Estimates, from a fitted model

Columns: ML-estimated rigidity modulus [GPa]; ML-estimated bulk modulus [GPa]; ML-estimated volume per atom [Å³]; ML-estimated room-temperature thermal conductivity [W/(m K)]
RbPrCdSe$_3$, 14.9, 25.8, 31, 0.92
Al$_{0.8}$Co$_{6.32}$W$_{0.8536}$N$_{0.0264}$, 101, 209, 11.5, 20.0
MgNi(SiO$_3$)$_2$, 87, 139, 10.0, 6.2
Ge$_{0.84}$Si$_{0.16}$O$_2$, 35.2, 60, 12.8, 6.4
Cs$_2$VF$_7$ [C2/c], 6.9, 14.4, 19.0, 0.85
Sr(HO)$_2$, 19.6, 31.8, 12.0, 8.1
Ba$_3$InSb$_3$, 17.8, 30.1, 38, 0.77
Na$_2$NiN$_4$H$_6$P$_4$O$_3$, 20.7, 33.3, 11.7, 2.57
Mo5SiN2, 132, 309, 12.3, 15.8
CsH$_{0.44}$F$_{0.56}$, 7.2, 12.3, 30, 0.88
EuGd$_2$BrO$_4$, 41.4, 87, 17.0, 2.97
RbLaSn2O4, 21.8, 40.6, 19.9, 1.54
DyMo$_6$Se$_8$, 38.7, 79, 20, 1.41
Ti$_3$GaW$_2$, 68, 174, 16.1, 16.5
Rb$_5$Si$_3$ [P6$_3$/mcm], 6.4, 14.2, 40, 0.81
Cs$_2$Cu$_4$P$_4$Se$_{15}$, 10.4, 21.3, 27, 0.82
SbPt$_3$Ge$_4$, 49.2, 134, 18.1, 12.6
TiC$_{0.42}$N$_{0.58}$, 196, 274, 9.9, 44.5
V$_{0.98}$I$_{0.02}$TaO$_4$, 88, 192, 11.1, 4.12
K$_2$Ba$_6$Cr$_2$Ru$_2$O$_{17}$, 30.0, 69, 16.0, 1.30
Al$_2$Ir$_3$Ba$_3$O$_{12}$, 52, 128, 13.4, 2.96
NbMnMo, 89, 213, 15.0, 23.1
MgAl3, 27.6, 62, 18.0, 148
Ti$_2$AlC$_{0.2}$N$_{0.8}$, 118, 168, 13.1, 25.8